Estimates from a network trained on simulations for possibly hypothetical materials (not calculations)

With ML-HSE06, we obtain for ZnLiCsO₂ [No. 119] an estimated band gap Eg of 4.11 eV.
Calculations on SnMgNaKSe₄ [No. 15] with ML-G0W0 with spin-orbit coupling yield an estimated band gap Eg of 3.12 eV.
With ML-HSE06, we obtain for Cu₂BiSbS₄ [No. 15] an estimated band gap Eg of 1.35 eV.
With ML-HSE06, we obtain for Cd₃Ag₂SbAu [No. 225] an estimated band gap Eg of 0.00 eV.